the P6₃/mmc Mg(0001)/P3₁21 GaPO₄(10-10) interface, lattice match 2 was studied in ML-r²SCAN+rVV10 with HSE06 band edges (remark: this method failed a lab check), where its electron barrier equals 0.46 eV.

Within ML-r²SCAN+rVV10 with HSE06 band edges, the Fm-3m Co₂MnSi(111)/P2₁/m TiS₃(001) interface (remark: this method failed a lab check) is found to have an electron barrier of 0.14 eV.

Within ML-r²SCAN+rVV10 with HSE06 band edges, the Cmcm ScSi(010)/R-3m Ba₃As₂O₈(01-12) interface (remark: this method failed a lab check) is found to have an electron barrier of 1.01 eV.

the Fm-3m Ir(110)/F-43m BAs(100) interface was studied in ML-r²SCAN+rVV10 with HSE06 band edges (remark: this method failed a lab check), where its electron barrier equals 1.41 eV.

the Pm-3m HoRh(110)/P6₃/mmc MoTe₂(0001) interface was studied in ML-r²SCAN+rVV10 with HSE06 band edges (remark: this method failed a lab check; 4f levels left out), where its electron barrier equals 0.32 eV.

the Pmmn Ag₃Sn(021)/Pnma BiCuS₂(100) interface was studied in ML-r²SCAN+rVV10 with HSE06 band edges (remark: this method failed a lab check), where its electron barrier equals 0.36 eV.

Within ML-r²SCAN+rVV10 with HSE06 band edges, the Fm-3m LaH₂(110)/Fm-3m PoO₂(111) interface (remark: this method failed a lab check) is found to have an electron barrier of -0.40 eV.

Fm-3m ScS(100) on I-4 InPS4(100) was studied in ML-r²SCAN+rVV10 with HSE06 band edges (remark: this method failed a lab check), where its electron barrier equals 1.16 eV.

the P6/mmm ScB₂(10-11)/P3₁21 GeO₂(10-11) interface was studied in ML-r²SCAN+rVV10 with HSE06 band edges (remark: this method failed a lab check), where its electron barrier equals 0.42 eV.

Within ML-r²SCAN+rVV10 with HSE06 band edges, P63/mmc Be(0001) on P-43m Cu3TaSe4(110) (remark: this method failed a lab check) is found to have an electron barrier of 1.31 eV.

Within ML-r²SCAN+rVV10 with HSE06 band edges, the Pm-3m TaIr₃(100)/Fd-3m Ca₂Ta₂O₇(110) interface (remark: this method failed a lab check) is found to have an electron barrier of 1.37 eV.

the Fm-3m Co₂FeGa(110)/Pnma TlAgTe(001) interface was studied in ML-r²SCAN+rVV10 with HSE06 band edges (remark: this method failed a lab check), where its electron barrier equals 0.31 eV.

the Im-3m Nb(110)/Pnma Ca₂Sn(100) interface was studied in ML-r²SCAN+rVV10 with HSE06 band edges (remark: this method failed a lab check), where its electron barrier equals 0.03 eV.

Within ML-r²SCAN+rVV10 with HSE06 band edges, the Cmce Ga(111)/Pnma LaBO₃(100) interface (remark: this method failed a lab check) is found to have an electron barrier of 2.57 eV.

the P6₃mc MoN(10-10)/Fm-3m CaO(100) interface, lattice match 2 was studied in ML-r²SCAN+rVV10 with HSE06 band edges (remark: this method failed a lab check), where its electron barrier equals 2.15 eV.

Within ML-r²SCAN+rVV10 with HSE06 band edges, the P4/mbm V₃B₂(110)/Pnma SrCaSi(001) interface (remark: this method failed a lab check) is found to have an electron barrier of 0.35 eV.

the Fm-3m NdSe(100)/C2/m Zn₂V₂O₇(021) interface was studied in ML-r²SCAN+rVV10 with HSE06 band edges (remark: this method failed a lab check; 4f levels left out), where its electron barrier equals 0.26 eV.

Within ML-r²SCAN+rVV10 with HSE06 band edges, the I4₁/amd Sn(110)/Pnma LaScO₃(001) interface (remark: this method failed a lab check) is found to have an electron barrier of 2.54 eV.

Within ML-r²SCAN+rVV10 with HSE06 band edges, the I4/mcm W₅Si₃(110)/P3₁21 Te(10-10) interface (remark: this method failed a lab check) is found to have an electron barrier of 0.34 eV.

I41/amd Sn(110) on R-3m SnSb2Te4(0001) was studied in ML-r²SCAN+rVV10 with HSE06 band edges (remark: this method failed a lab check), where its electron barrier equals -0.07 eV.

P63/mmc AuSn(0001) on Cccm SrGa2Te4(110), fit 2 was studied in ML-r²SCAN+rVV10 with HSE06 band edges (remark: this method failed a lab check), where its electron barrier equals 0.17 eV.

P4/mmm NbRu(111) on R-3c Ba3W2O9(11-23) was studied in ML-r²SCAN+rVV10 with HSE06 band edges (remark: this method failed a lab check), where its electron barrier equals 0.67 eV.

the P4₂/mnm MoO₂(101)/R-3m CsICl₂(0001) interface, lattice match 2 was studied in ML-r²SCAN+rVV10 with HSE06 band edges (remark: this method failed a lab check), where its electron barrier equals 1.24 eV.

Within ML-r²SCAN+rVV10 with HSE06 band edges, the Fd-3m HfMo₂(100)/I-43d Bi₄Ge₃O₁₂(110) interface (remark: this method failed a lab check) is found to have an electron barrier of 1.53 eV.

Within ML-r²SCAN+rVV10 with HSE06 band edges, P63/mmc Re(10-10) on Pnma CuSbS2(001) (remark: this method failed a lab check) is found to have an electron barrier of 0.74 eV.

Within ML-r²SCAN+rVV10 with HSE06 band edges, P4/mmm TiAlN2(110) [rock salt (100)] on P4/nmm LaCuOSe(102) (remark: this method failed a lab check) is found to have an electron barrier of 0.86 eV.

Within ML-r²SCAN+rVV10 with HSE06 band edges, the I4₁/amd Mo₂N(101)/Pm-3m BaSnO₃(110) interface, lattice match 3 (remark: this method failed a lab check) is found to have an electron barrier of -0.59 eV.

Within ML-r²SCAN+rVV10 with HSE06 band edges, the Cmcm CaAg(111)/Pnma YScO₃(001) interface, lattice match 4 (remark: this method failed a lab check) is found to have an electron barrier of 2.33 eV.

the P6/mmm ZrB₂(0001)/P-4m2 AlInAs₂(100) [zincblende (110)] interface was studied in ML-r²SCAN+rVV10 with HSE06 band edges (remark: this method failed a lab check), where its electron barrier equals 0.41 eV.

Within ML-r²SCAN+rVV10 with HSE06 band edges, the C2/m TaAs₂(20-1)/Pnma SnSe(100) interface (remark: this method failed a lab check) is found to have an electron barrier of 0.66 eV.

the Fm-3m Pt(111)/Pm-3m BaZrO₃(100) interface, lattice match 2 was studied in ML-r²SCAN+rVV10 with HSE06 band edges (remark: this method failed a lab check), where its electron barrier equals 2.33 eV.

Within ML-r²SCAN+rVV10 with HSE06 band edges, the P-62m TaN(10-10)/Pnma Li₃PO₄(100) interface (remark: this method failed a lab check) is found to have an electron barrier of 2.79 eV.